Surrogate-model predictions

Crystal & Space group & System & Theory & Remark & Result \\
\hline
C & Fd-3m & vacancy of C next to interstitial N & ML-DFT-HSE06 & - & Eb (energy cost of separating the pair) for v_{C}^• + N_{i}^• → (v_{C}-N_{i})^•• 5.91 eV \\
β-Ga2O3 & C2/m & vacancy-B pair (v_{Ga}–B_{Ga}) & ML-estimated DFT-HSE06 & shallow levels aren't counted & (-2/-1) double acceptor level above the valence band 1.96 eV \\
indium oxide In2O3 & Ia-3 & diffusion of interstitial Hf, bixbyite, q = +2 & estimated DFT-r2SCAN & - & migration barrier 2.03 eV \\
alpha-quartz SiO2 & - & Se-B pair (Se_{O}–B_{Si}) & ML-estimated DFT-HSE06 & - & Eb (energy cost of separating the pair) for B_{Si}^× + Se_{O}^• → (B_{Si}-Se_{O})^• 3.31 eV \\
zirconium oxide ZrO2 & P4_2/nmc & diffusion of interstitial Ti, tetragonal, q = +2 & ML-DFT-r2SCAN & - & migration barrier 2.12 eV \\
gallium nitride GaN & - & Na-Li pair (Na_{Ga}–Li_{Ga}) & surrogate DFT-HSE06 & shallow levels aren't counted & (-1/0) acceptor level above the valence band 1.1 eV \\
hafnium zirconium oxide HfZrO4 & Pc & vacancy-In pair (v_{Zr}–In_{Hf}), long-range-ordered alloy & ML-estimated DFT-HSE06 & - & Eb (energy cost of separating the pair) for Fermi energy at mid-gap -0.41 eV \\
rhombohedral LaAlO3 & R-3c & Ga on La's site next to Li on Al's site & ML-estimated DFT-HSE06 & shallow levels aren't counted & (0/+1) donor level above the valence band 0.61 eV \\